These calculated values have been blurred a little, so none is exact

approximate HSE06 run on β-Si₃N₄, oxygen–carbon complex (Oᵢ–C_N) finished: (+2/+1) charge transition level above the VBM = 0.3 eV
approximate HSE06 run on 3C-SiC, nitrogen–aluminum complex (N_C–Al_Si) finished: binding energy (energy released on pairing) for EF at midgap = 1.34 eV